formula & space group & case & method & remark & result \\
\hline
Li2PdO2 & Immm, #71 & iron dopant on a palladium site (Fe_Pd) & ML-r2SCAN with HSE06 band edges & further charges may be stable & transition level above valence band (+1/0) 1.4 eV \\
Nb28Zn3O37 & P1, #1 & oxygen vacancy (V_O) diffusion, ion charge: -2, path: the easiest & ML-r2SCAN+U on a learned potential's paths & - & migration barrier 1.6 eV \\
(0001)-oriented Cs2PtC2 surface & P-3m1, #164 & - & ML-r2SCAN+rVV10 & - & surface energy 0.3 J/m2 \\
melt-quenched amorphous Sn0.62Hf0.16Zn0.11Te0.11O1.89 & - & - & ML-DFT (r2SCAN) & a learned potential made the glass & static dielectric constant 15 \\
SrMg5In6 & Cmmm & - & ML-DFT (r2SCAN) & - & plasma frequency 6.4 eV \\
Cs2PbS2 & Ibam & (010) surface & ML-DFT (r2SCAN) & - & ionization potential 3.3 eV \\
CsDyS2 & R-3m & interstitial Cs, in the growth that favours it most & ML-r2SCAN+rVV10 with HSE06 band edges & further charges may be stable & formation energy with Fermi level in mid gap 2.1 eV \\
VAsSe4 & C2/m, #12 & - & ML-r2SCAN+rVV10 & - & bulk modulus 37 GPa \\
GaNb2F11 & Ibam, #72 & - & ML-hybrid DFT (HSE06) & - & electronic permittivity 2.4 \\
HfPd2Ag3 & C2/m & - & ML-DFT (r2SCAN) & - & resistivity at 300 K 17 μΩ cm \\
Sr-terminated cubic perovskite-type SrVO3 (001) with a Pt3Sn (111) overlayer & - & - & ML-r2SCAN+rVV10 & this method failed a lab check & work of separation 1.3 J/m² \\
Ba2(BO3)Br & P-3m1 & - & ML-DFT (r2SCAN) & - & shear modulus 19 GPa \\